{"compound": "K3PO", "space_group": "Cm", "method": "ML-DFT (r2SCAN)", "shear elastic modulus [GPa]": 8}
{"compound": "Al7Ga2P3N6O10", "space_group": "I-42m", "system": "(102) surface, from the bulk band edges", "method": "ML-hybrid DFT (HSE06)", "ionisation energy [eV]": 6.3}
{"compound": "AsFrKRb", "space_group": "No. 216", "method": "ML-hybrid DFT (HSE06)", "estimated VBM–CBM gap [eV]": 1.0}
{"compound": "NbPt5SbW17", "space_group": "No. 139", "method": "ML-DFT (r2SCAN)", "formation energy from the elements [eV atom⁻¹]": -0.1}
{"compound": "junction between InP and InxAl1−xAs (x = 0.5625) grown on ZnSe(110)", "method": "ML-HSE06 with spin–orbit coupling", "remark": "this method failed a lab check", "valence-band offset (InP minus In0.5625Al0.4375As) [eV]": -0.3}
{"compound": "As6Ga8Mg4NaPt4", "space_group": "No. 15", "method": "ML-DFT (r2SCAN)", "formation energy from the elements [eV atom⁻¹]": -0.6}
{"compound": "B6As(10-11)/InP(110) heterointerface", "method": "ML-r2SCAN+rVV10 with HSE06 band edges", "valence-band offset (B6As minus InP) [eV]": -0.5}
{"compound": "Hf2NbN3", "space_group": "P63/mmc", "method": "ML-DFT (r2SCAN)", "K_0 [GPa]": 290}
{"compound": "junction between AlAs1−xPx (x = 0.1875) and ZnSe1−xTex (x = 0.0625) grown on In0.125Ga0.875As(001)", "method": "ML-HSE06 with spin–orbit coupling", "remark": "this method failed a lab check", "valence-band offset (AlAs0.8125P0.1875 minus ZnSe0.9375Te0.0625) [eV]": 0.3}
{"compound": "IrPtTiZn", "space_group": "No. 216", "system": "(110) surface", "method": "ML-DFT (r2SCAN)", "vacuum work function [eV]": 4.7}
{"compound": "NiO5Sn2", "space_group": "No. 31", "method": "ML-r2SCAN+U+rVV10", "formation energy from the elements [eV atom⁻¹]": -1.8}
{"compound": "Mg4Zn4InGa", "space_group": "P4/mbm", "method": "ML-DFT (r2SCAN)", "plasma frequency ω_p [eV]": 7.1}
{"compound": "AsCa2Pt3", "space_group": "No. 64", "method": "ML-DFT (r2SCAN)", "formation energy from the elements [eV atom⁻¹]": -1.0}
{"compound": "YPd3(110) on top of Li2Se(111)", "method": "ML-r2SCAN+rVV10", "remark": "this method failed a lab check", "work of separation (WoS) [J/m^2]": 1.2}
{"compound": "H6N4O5Si10Zn", "space_group": "No. 2", "method": "ML-r2SCAN+rVV10", "electron band mass [mₑ]": 1.9}
{"compound": "BaMgO6ThTi", "space_group": "No. 7", "method": "ML-DFT (r2SCAN)", "electron band mass [mₑ]": 5}
{"compound": "CdGa7Sb8", "space_group": "P-62c", "system": "Cd migration by the interstitial mechanism, charge: 3, path: the easiest", "method": "ML-r2SCAN+rVV10 on a learned potential's paths", "migration energy [eV]": 0.4}
{"compound": "amorphous HfO2 with an AlLa overlayer", "method": "ML-DFT (r2SCAN)", "remark": "a learned potential made the glass", "unrelaxed work of separation [J/m^2]": 2.7}
{"compound": "C4NbTi3", "space_group": "No. 166", "system": "(21-37) surface", "method": "ML-DFT (r2SCAN)", "specific surface energy [J/m^2]": 2.0}
{"compound": "Ni4Pd5", "space_group": "No. 71", "system": "(001) surface", "method": "ML-RPBE", "ΔE_H (RPBE) [eV]": -0.3}
{"compound": "Na(110)/Rh2O3(001)", "method": "ML-r2SCAN+rVV10 with HSE06 band edges", "remark": "this method failed a lab check", "E_c − E_F at the interface [eV]": 1.0}
{"compound": "LiGaSi2O6", "space_group": "C2/c", "method": "ML-hybrid DFT (HSE06)", "remark": "without LO-TO splitting", "highest phonon wavenumber at q = 0 (without LO–TO splitting) [cm-1]": 1089}
{"compound": "Ge4Mn5", "space_group": "No. 92", "system": "(201) surface", "method": "ML-DFT (PBEsol)", "specific surface energy [J/m^2]": 1.7}
{"compound": "BaO4Ti", "space_group": "No. 100", "system": "(110) surface, from the bulk band edges", "method": "ML-DFT (r2SCAN)", "ionisation energy [eV]": 4.9}
{"compound": "AlNi4", "space_group": "No. 87", "method": "ML-DFT (PBEsol)", "electrical resistivity at 300 K [uOhm cm]": 7}
{"compound": "Ti3VRu2", "space_group": "P4/mmm", "method": "ML-DFT (r2SCAN)", "formation energy from the elements [eV atom⁻¹]": -0.6}
{"compound": "Bi2O5Si", "space_group": "No. 62", "system": "(210) surface", "method": "ML-r2SCAN+D4", "ionisation energy [eV]": 6.1}
{"compound": "PrBi6O12", "space_group": "P1", "system": "(10-1) surface", "method": "ML-DFT (r2SCAN)", "specific surface energy [J/m^2]": 0.4}
{"compound": "Ti4TaAl3", "space_group": "Pmmm", "system": "neutral Al vacancy, Al-rich", "method": "ML-DFT (r2SCAN)", "ΔE_f [eV]": 3.0}
{"compound": "Sr(001)/TiSi2(010) (C54 type) interface", "method": "ML-r2SCAN+rVV10", "remark": "this method failed a lab check", "interfacial cleavage energy [J/m^2]": 1.6}
{"compound": "As2Ca3CoO9Sn3", "space_group": "No. 4", "method": "ML-DFT (r2SCAN)", "remark": "without LO-TO splitting", "highest phonon wavenumber at q = 0 (without LO–TO splitting) [cm-1]": 734}
{"compound": "Se-Ge-Sb-Ga glass (23 at.% Ge, 21 at.% Sb and 6 at.% Ga, balance Se)", "method": "ML-r2SCAN+D3", "remark": "a learned potential made the glass", "E_form [eV atom⁻¹]": -0.2}